Surrogate-model predictions

ML-estimated r2SCAN+rVV10 run on Fd-3m LaMg2(110) on I-42d SiO2(100) (remark: this method failed a lab check: work of separation) finished: work of separation = 2.7 J/m²
ML-estimated r2SCAN+rVV10 run on F-43m TiCoSb(110) on P21/c La2SiO5(10-1) finished: work of separation = 1.5 J/m²
ML-estimated r2SCAN+rVV10 run on ZrNi3(0001)/SrPd5(0001) stack finished: work of separation = 4.2 J/m²
ML-estimated r2SCAN+rVV10 run on CaUO4(01-12)/SrP(10-10) stack finished: work of separation = 1.7 J/m²
ML-estimated r2SCAN+rVV10 run on Nb6C5(11-1)/Ti6Ge5(110) stack finished: work of separation = 3.8 J/m²
ML-estimated r2SCAN+rVV10 run on Im-3m Nb(110) on Fm-3m Co(100) finished: work of separation = 4.8 J/m²
ML-estimated r2SCAN+rVV10 run on TmOI(001)/PtF4(010) stack finished: work of separation = 0.2 J/m²
ML-estimated r2SCAN+rVV10 run on P-6m2 ZrTe(10-10) on I4/mcm KN3(112) (remark: this method failed a lab check: work of separation) finished: work of separation = 0.3 J/m²
ML-estimated r2SCAN+rVV10 run on I-42m Ag2ZnSnS4(001) on Pm-3m KMgF3(100) finished: work of separation = 0.5 J/m²
ML-estimated r2SCAN+rVV10 run on Pd2B(110)/Tb(0001) stack finished: work of separation = 3.7 J/m²
ML-estimated r2SCAN+rVV10 run on Ti(0001)/cubic perovskite-structured KMgF3(110) (remark: this method failed a lab check: a work of adhesion's change between two substrates) finished: work of separation = 1 J/m²
ML-estimated r2SCAN+rVV10 run on I4/mmm In(110) on P6/mmm CoSn(20-21) finished: work of separation = 1.8 J/m²